amorphous Al62Sc21Si17 oxide by ML-DFT-r2SCAN (remark: a learned potential made the glass) => estimated band gap including tail states 4.27 eV
amorphous La68Si28Ti4 oxide by ML-DFT-HSE06 (remark: a learned potential made the glass) => estimated band gap including tail states 5.22 eV